Compound  Space group  Theory  C66 [GPa]
monoclinic Pt2CoIn5Y6  C2/m, No. 12  ML-r²SCAN  45.4